| formula | space group | functional | surface formation energy [J m⁻²] |
|---|---|---|---|
| P1 Sb1 Sn1 Zn1(010) slab | Cc | ML-r2SCAN | 0.6 |
| Hf1 P2 Ta2(101̄3) slab | P6₃/mmc | ML-PBEsol | 2.1 |